Pd<sub>3</sub>CuIn<sub>2</sub> [Cmmm] by ML-r2SCAN => reflectance (650 nm) 63.0 %
V2PdS5 [Cmcm] by ML-r2SCAN+rVV10 => reflectance (650 nm) 39.6 %